* KAlV2O7 (P-1, no. 2): ML-r²SCAN Young's modulus 83 GPa
* hafnium germanate (P-1, no. 2): ML-r²SCAN universal anisotropy index 0.44
* Pd2PoO4 (I41/a), Po vacancy, in the growth that favours it most: ML-r2SCAN+rVV10 with HSE06 band edges (remark: further charges may be stable) formation energy with Fermi level at valence band top (charge 0) 3.87 eV
* Ra2AlNbO6 (Fm-3m, no. 225): ML-r²SCAN vibrational free energy (100 K) 58.2 meV/atom
* LaPdMg5 (P4/mmm, no. 123): ML-r²SCAN reflectance (550 nm) 63.7 %
* ReMgGe (Cm, no. 8): ML-r²SCAN elastic constant (C66) 86.7 GPa
* TlBaSr2VO4(PO4)2 (P-3): ML-HSE06 estimated band gap with spin-orbit coupling 3.94 eV
* BaCaZn4 (Immm): ML-r²SCAN volume 24.9 Å³ per atom